Values estimated by a neural network for possibly hypothetical materials (not first-principles results)

CoSi2 on 4H-SiC(000-1) / ML-r2SCAN with HSE06 band edges (remark: this method failed a lab check) / electron Schottky barrier: 1.34 eV
La2Ni3/germanium(111) Schottky junction / ML-r2SCAN with HSE06 band edges (remark: this method failed a lab check) / electron Schottky barrier: 0.49 eV
Pt3Ga on Cd2SeTe(110) / ML-r2SCAN with HSE06 band edges (remark: this method failed a lab check) / electron Schottky barrier: 0.03 eV
ScNiGa2/gallium antimonide (110) Schottky junction / ML-r2SCAN with HSE06 band edges (remark: this method failed a lab check) / electron Schottky barrier: 0.22 eV
NbC on InP(001) / ML-r2SCAN with HSE06 band edges (remark: this method failed a lab check) / electron Schottky barrier: 0.20 eV
Zr2Rh/3C-SiC(100) Schottky junction / ML-r2SCAN with HSE06 band edges (remark: this method failed a lab check) / electron Schottky barrier: 0.42 eV
cobalt arsenide/gallium nitride (000-1) Schottky junction / ML-r2SCAN with HSE06 band edges (remark: this method failed a lab check) / electron Schottky barrier: 1.04 eV
LaPd5/cadmium selenide (10-10) Schottky junction / ML-r2SCAN with HSE06 band edges (remark: this method failed a lab check) / electron Schottky barrier: -0.23 eV
V3Sn/InGaAs2(001) Schottky junction / ML-r2SCAN with HSE06 band edges (remark: this method failed a lab check) / electron Schottky barrier: -0.01 eV
YNi/boron arsenide (110) Schottky junction / ML-r2SCAN with HSE06 band edges (remark: this method failed a lab check) / electron Schottky barrier: 1.44 eV
YIn3/SiGe(100) Schottky junction / ML-r2SCAN with HSE06 band edges (remark: this method failed a lab check) / electron Schottky barrier: 0.34 eV
MgPd on GaN(10-10) / ML-r2SCAN with HSE06 band edges (remark: this method failed a lab check) / electron Schottky barrier: 1.24 eV
LaPb3/gallium nitride (10-10) Schottky junction / ML-r2SCAN with HSE06 band edges (remark: this method failed a lab check) / electron Schottky barrier: 0.92 eV
Ru2B3/zinc selenide (110) Schottky junction / ML-r2SCAN with HSE06 band edges (remark: this method failed a lab check) / electron Schottky barrier: 0.76 eV
iridium/β-Ga2O3(001) Schottky junction / ML-r2SCAN with HSE06 band edges (remark: this method failed a lab check) / electron Schottky barrier: 1.27 eV
BaGe6/β-Ga2O3(100) Schottky junction / ML-r2SCAN with HSE06 band edges (remark: this method failed a lab check) / electron Schottky barrier: 0.09 eV